{"compound": "CsNiPO4·6H2O", "space_group": "F-43m", "method": "ML-r²SCAN+U", "conduction-band effective mass [m0]": 5.0}
{"compound": "β-Na2MnP2O7", "method": "ML-r²SCAN+U", "conduction-band effective mass [m0]": 0.53}
{"compound": "ZnInGeAs3", "space_group": "I-42d", "method": "ML-DFT (r2SCAN)", "conduction-band effective mass [m0]": 0.050}
{"compound": "C3H8CuN2O4", "space_group": "P21/c", "method": "ML-r²SCAN+rVV10", "conduction-band effective mass [m0]": 25.1}
{"compound": "NaPbZrVO6", "space_group": "R3m", "method": "ML-DFT (r2SCAN)", "conduction-band effective mass [m0]": 2.45}
{"compound": "NaCrCo2NiF11", "space_group": "P2_1", "method": "ML-r²SCAN+U", "conduction-band effective mass [m0]": 21.6}
{"compound": "SrY2Se4", "space_group": "Pnma", "method": "ML-r²SCAN+rVV10", "conduction-band effective mass [m0]": 0.52}
{"compound": "GdMnVO5", "space_group": "C2/c", "method": "ML-r²SCAN+U", "conduction-band effective mass [m0]": 3.4}
{"compound": "RbNb4Cl11 (rubidium niobium chloride)", "space_group": "Pmma", "method": "ML-r²SCAN+rVV10", "conduction-band effective mass [m0]": 4.3}
{"compound": "NaSrAuSe2 (sodium strontium gold selenide)", "space_group": "P2/c", "method": "ML-r²SCAN+rVV10", "conduction-band effective mass [m0]": 0.45}
{"compound": "SrCaAlAsO6", "space_group": "Cm", "method": "ML-DFT (r2SCAN)", "conduction-band effective mass [m0]": 0.40}
{"compound": "Ag2CoSiO4", "space_group": "Pnma", "method": "ML-r²SCAN+U", "conduction-band effective mass [m0]": 0.49}
{"compound": "BaGe(AlO3)2", "space_group": "R-3", "method": "ML-DFT (r2SCAN)", "conduction-band effective mass [m0]": 0.49}
{"compound": "Na2CdBr2Cl2", "space_group": "R-3", "method": "ML-r²SCAN+rVV10", "conduction-band effective mass [m0]": 0.44}
{"compound": "SiTe4Pb4S5", "space_group": "Cm", "method": "ML-r²SCAN+rVV10", "conduction-band effective mass [m0]": 0.39}
{"compound": "Cs2PtTe8Se8", "space_group": "P-4b2", "method": "ML-r²SCAN+rVV10", "conduction-band effective mass [m0]": 0.63}
{"compound": "Rb2CdZn5O7 (rubidium cadmium zinc oxide)", "space_group": "Pmn2_1", "method": "ML-r²SCAN+rVV10", "conduction-band effective mass [m0]": 0.258}
{"compound": "Na8Pu7Ti2Tl7Cl51", "space_group": "Pm", "method": "ML-r²SCAN+rVV10", "conduction-band effective mass [m0]": 21.1}
{"compound": "As2Cl4", "space_group": "P-1", "method": "ML-DFT (r2SCAN)", "conduction-band effective mass [m0]": 1.59}
{"compound": "Na2Ac2Sn3O10 (sodium actinium tin oxide)", "space_group": "I4/mmm", "method": "ML-DFT (r2SCAN)", "conduction-band effective mass [m0]": 0.33}
{"compound": "AgGeBO4", "space_group": "I-4", "method": "ML-HSE06 with spin-orbit coupling where it matters, over all directions", "conduction-band effective mass [m0]": 0.45}
{"compound": "C6H7Cl2N", "space_group": "P-1", "method": "ML-r²SCAN+rVV10", "conduction-band effective mass [m0]": 4.3}
{"compound": "C12H8MnN2Se3Sn", "space_group": "P-1", "method": "ML-r²SCAN+rVV10", "conduction-band effective mass [m0]": 4.0}
{"compound": "CuZn2GeO3C", "space_group": "Pmn2_1", "method": "ML-DFT (r2SCAN)", "conduction-band effective mass [m0]": 0.72}